Estimates, from a fitted model

The ML-estimated band gap of PtSbTm is 0.02 eV at ambient temperature. The ML-estimated band gap of S$_7$Zn$_3$Zr$_2$ is 1.9 eV at ambient temperature. The ML-estimated Debye temperature of GePd0.25Rh0.83 is 332 K at ambient temperature. The ML-estimated band gap of Y$_{1.96}$Eu$_{0.04}$O$_2$S is 4.6 eV at ambient temperature. The ML-estimated band gap of CdCs$_2$Se$_6$Si$_2$ is 3.8 eV at ambient temperature. The ML-estimated band gap of Br$_4$I$_2$Rb$_2$S is 1.8 eV at ambient temperature. The ML-estimated direct bandgap of In$_2$NiTe$_4$ is 1.01 eV at ambient temperature. The ML-estimated electron affinity of Ca$_2$Li$_4$N$_6$Si$_2$Zn is 1.17 electronvolts at ambient temperature. The ML-estimated thermal conductivity of Cl$_{10}$ZnZr$_2$ is 1.7 W/(m K) at ambient temperature. The ML-estimated enthalpy of formation from the elements of CaCl2(H2Se)2 is -1.25 eV/atom at ambient temperature. The ML-estimated bulk modulus of Ta3Os is 273 GPa at ambient temperature. The ML-estimated band gap of HfNd$_2$Se$_5$ is 0.73 eV at ambient temperature.